# A fitted model's guesses for real and hypothetical materials (not first-principles results)

ML-HSE06 + SOC run on interface of GaSb0.75As0.25 with In0.875Al0.125As0.375Sb0.625, coherently strained to (001)-oriented GaSb (remark: this method failed a lab check) finished: valence band offset ΔEv (positive if lower in In0.875Al0.125As0.375Sb0.625) = 0.02 eV
ML-HSE06 + SOC run on interface of Al0.9375In0.0625As with Mg0.75Cd0.25S, coherently strained to (001)-oriented ZnSe (remark: this method failed a lab check) finished: valence band offset ΔEv (positive if lower in Cd0.25Mg0.75S) = 1.90 eV
ML-HSE06 + SOC run on In0.25Al0.75As0.4375P0.5625/In0.9375Ga0.0625P on GaAs(001) (remark: this method failed a lab check) finished: valence band offset ΔEv (positive if lower in In0.9375Ga0.0625P) = -0.30 eV
ML-HSE06 + SOC run on interface of Al0.625Ga0.375As0.0625Sb0.9375 with AlSb, coherently strained to (001)-oriented AlAs0.0625Sb0.9375 (remark: this method failed a lab check) finished: valence band offset ΔEv (positive if lower in AlSb) = 0.16 eV
ML-HSE06 + SOC run on In0.5625Al0.1875Ga0.25As0.75Sb0.25/AlAs0.25Sb0.75 on GaSb(001) (remark: this method failed a lab check) finished: valence band offset ΔEv (positive if lower in AlAs0.25Sb0.75) = 0.09 eV
ML-HSE06 + SOC run on interface of Si0.5625Ge0.3125Sn0.125 with Ge0.75Si0.25, coherently strained to (001)-oriented AlAs0.875Sb0.125 (remark: this method failed a lab check) finished: valence band offset ΔEv (positive if lower in Si0.25Ge0.75) = -0.14 eV
ML-HSE06 + SOC run on In0.5Ga0.5As0.0625Sb0.9375/Al0.9375Ga0.0625Sb on AlSb(110) (remark: this method failed a lab check) finished: valence band offset ΔEv (positive if lower in Al0.9375Ga0.0625Sb) = 0.53 eV
ML-HSE06 + SOC run on interface of CdS0.125Se0.5625Te0.3125 with Al0.625In0.375As, coherently strained to (110)-oriented InAs (remark: this method failed a lab check) finished: valence band offset ΔEv (positive if lower in In0.375Al0.625As) = -0.32 eV
ML-HSE06 + SOC run on interface of Al0.375Ga0.625As0.3125P0.375Sb0.3125 with Al0.9375Ga0.0625As0.9375Sb0.0625, coherently strained to (001)-oriented InP (remark: this method failed a lab check) finished: valence band offset ΔEv (positive if lower in Al0.9375Ga0.0625As0.9375Sb0.0625) = 0.41 eV
ML-HSE06 + SOC run on interface of MgTe0.1875S0.8125 with GaSb0.4375As0.5625, coherently strained to (001)-oriented AlAs (remark: this method failed a lab check) finished: valence band offset ΔEv (positive if lower in GaAs0.5625Sb0.4375) = -1.94 eV
ML-HSE06 + SOC run on Si0.25Ge0.75/MgS on Si0.5Ge0.5(110) (remark: this method failed a lab check) finished: valence band offset ΔEv (positive if lower in MgS) = 2.54 eV
ML-HSE06 + SOC run on Si0.0625Ge0.875Sn0.0625/AlAs0.6875Sb0.3125 on InP(001) (remark: this method failed a lab check) finished: valence band offset ΔEv (positive if lower in AlAs0.6875Sb0.3125) = 0.85 eV
ML-HSE06 + SOC run on Si0.9375Sn0.0625/Si0.09375Ge0.84375Sn0.0625 on Si0.25Ge0.75(001) (remark: this method failed a lab check) finished: valence band offset ΔEv (positive if lower in Si0.09375Ge0.84375Sn0.0625) = -0.63 eV
ML-HSE06 + SOC run on interface of AlAs with GaSb0.1875As0.8125, coherently strained to (001)-oriented AlAs (remark: this method failed a lab check) finished: valence band offset ΔEv (positive if lower in GaAs0.8125Sb0.1875) = -0.90 eV
ML-HSE06 + SOC run on In0.125Ga0.875As0.6875P0.3125/Si0.59375Ge0.40625 on InP(001) (remark: this method failed a lab check) finished: valence band offset ΔEv (positive if lower in Si0.59375Ge0.40625) = -0.21 eV
ML-HSE06 + SOC run on AlSb/In0.0625Al0.4375Ga0.5Sb on InAs(110) (remark: this method failed a lab check) finished: valence band offset ΔEv (positive if lower in In0.0625Al0.4375Ga0.5Sb) = -0.28 eV
ML-HSE06 + SOC run on interface of Ga0.875In0.125As with Si, coherently strained to (110)-oriented Ge (remark: this method failed a lab check) finished: valence band offset ΔEv (positive if lower in Si) = 0.14 eV
ML-HSE06 + SOC run on interface of Mg0.875Cd0.125S with In0.25Al0.75As0.1875Sb0.8125, coherently strained to (001)-oriented In0.498Ga0.502As (remark: this method failed a lab check) finished: valence band offset ΔEv (positive if lower in In0.25Al0.75As0.1875Sb0.8125) = -2.49 eV
ML-HSE06 + SOC run on CdS0.0625Se0.9375/Al0.625Ga0.375As0.6875Sb0.3125 on ZnTe(001) (remark: this method failed a lab check) finished: valence band offset ΔEv (positive if lower in Al0.625Ga0.375As0.6875Sb0.3125) = -1.04 eV
ML-HSE06 + SOC run on interface of Ga0.5625In0.4375As with In0.6875Al0.3125As0.3125P0.6875, coherently strained to (001)-oriented GaP0.1875Sb0.8125 (remark: this method failed a lab check) finished: valence band offset ΔEv (positive if lower in In0.6875Al0.3125As0.3125P0.6875) = 0.38 eV
ML-HSE06 + SOC run on interface of In0.0625Al0.6875Ga0.25As0.1875Sb0.8125 with In0.25Al0.75As0.5625Sb0.4375, coherently strained to (110)-oriented GaSb (remark: this method failed a lab check) finished: valence band offset ΔEv (positive if lower in In0.25Al0.75As0.5625Sb0.4375) = 0.20 eV
ML-HSE06 + SOC run on interface of Ga0.625Al0.375As with Ga0.75Al0.25As, coherently strained to (001)-oriented GaAs (remark: this method failed a lab check) finished: valence band offset ΔEv (positive if lower in Al0.25Ga0.75As) = -0.07 eV
ML-HSE06 + SOC run on Ge/Al0.375Ga0.625As on Si(001) (remark: this method failed a lab check) finished: valence band offset ΔEv (positive if lower in Al0.375Ga0.625As) = 0.83 eV
ML-HSE06 + SOC run on InP/GaAs0.5Sb0.5 on InP(110) (remark: this method failed a lab check) finished: valence band offset ΔEv (positive if lower in GaAs0.5Sb0.5) = -0.82 eV